Estimates for ideal, clean interfaces

ML-predicted r2SCAN+rVV10 predicts that P21/c LaTaO4(001)/F-43m SiGe(110) has a work of separation (WoS) of 1.1 J/m².
ML-predicted r2SCAN+rVV10 predicts that Cmcm VB(111) on P63/mmc Co(0001) has a work of separation (WoS) of 4.95 J/m².